Machine-learning estimates, not calculations

ML-predicted r²SCAN+rVV10 run on Pm-3n Nb3Sn(110)/Pmc2_1 AlGaN2(100) [wurtzite (11-20)] junction (remark: this method failed a lab check: work of separation) finished: work of separation (WoS) = 3.28 J/m^2
ML-predicted r²SCAN+rVV10 run on P63/mmc Ru(0001) on P4/nmm SrTiN2(001) (remark: this method failed a lab check: work of separation) finished: work of separation (WoS) = 1.21 J/m^2
ML-predicted r²SCAN+rVV10 run on Ibam SiS2(110)/F-43m SiC(110) junction finished: work of separation (WoS) = 0.49 J/m^2
ML-predicted r²SCAN+rVV10 run on Fd-3m LiZn(111)/Im-3m Li(111) junction finished: work of separation (WoS) = 1.13 J/m^2
ML-predicted r²SCAN+rVV10 run on Pnma IrGe(011)/I4/mmm Ba2PbO4(110) junction (remark: this method failed a lab check: work of separation) finished: work of separation (WoS) = 1.68 J/m^2
ML-predicted r²SCAN+rVV10 run on Fm-3m CdO(100)/P-3m1 CaMg2Bi2(0001) junction finished: work of separation (WoS) = 1.31 J/m^2
ML-predicted r²SCAN+rVV10 run on YVO4(110)–Sb(0001) interface (remark: this method failed a lab check: a work of adhesion's change between two substrates) finished: interfacial cleavage energy = 0.28 J/m^2
ML-predicted r²SCAN+rVV10 run on I-43d Th3Sb4(110) on F-43m AgI(110) finished: work of separation (WoS) = 1.05 J/m^2
ML-predicted r²SCAN+rVV10 run on P-42_1c Pd4Se(110)/P2_1/c SrNb2O6(010) junction (remark: this method failed a lab check: work of separation) finished: work of separation (WoS) = 1.24 J/m^2
ML-predicted r²SCAN+rVV10 run on P63/mmc Ti2AlC(0001) on R-3m RbSmS2(0001) (remark: this method failed a lab check: work of separation) finished: work of separation (WoS) = 0.36 J/m^2
ML-predicted r²SCAN+rVV10 run on Fm-3m Co2MnSn(111)/Fd-3m LuRh2(100) junction finished: work of separation (WoS) = 4.15 J/m^2
ML-predicted r²SCAN+rVV10 run on F-43m CdS(110)/R-3m BaTiF6(01-12) junction finished: work of separation (WoS) = 0.37 J/m^2
ML-predicted r²SCAN+rVV10 run on Fm-3m NbC(100) on I4/mmm OsAl2(001) (remark: this method failed a lab check: work of separation) finished: work of separation (WoS) = 3.78 J/m^2
ML-predicted r²SCAN+rVV10 run on CaWO4(001)–Pt(111) interface (remark: this method failed a lab check: a work of adhesion's change between two substrates) finished: interfacial cleavage energy = 0.59 J/m^2
ML-predicted r²SCAN+rVV10 run on Pm-3m Pd3Sn(111)/P2_13 RhSi(100) junction finished: work of separation (WoS) = 2.81 J/m^2
ML-predicted r²SCAN+rVV10 run on 6H SiC(0001)A/I4/mmm Cs2HgO2(001) junction finished: work of separation (WoS) = 0.37 J/m^2